These calculated values have been blurred a little, so none is exact.

Question: For Pnma Ni2Ge(001) on P63mc ZnO(11-20) (remark: this method failed a lab check: work of separation), what is the ideal work of separation in approximate r2SCAN+rVV10? Answer: about 2.2 J/m^2.
For ZrGe2(010) [Cmcm]/Bi2TeO5(100) [Aem2] (remark: this method failed a lab check: work of separation), approximate r2SCAN+rVV10 gives the ideal work of separation as 1.43 J/m^2.
The table lists the approximate r2SCAN+rVV10 ideal work of separation for Mo2N(100) [I4_1/amd]/Ti2O3(0001) [R-3c] as about 2.40 J/m^2.
Result for Au(111) on V2C(111) (ζ-Fe2N structure), approximate r2SCAN+rVV10 level, ideal work of separation: 2.81 J/m^2.
